- MnSnCrO6 (Pnnm): ML-PBEsol+U (remark: without LO-TO splitting) top zone-centre optical mode 753 cm^-1
- Zn2Ca2P (C2/c): ML-r²SCAN intrinsic resistivity at 300 K 55 uOhm cm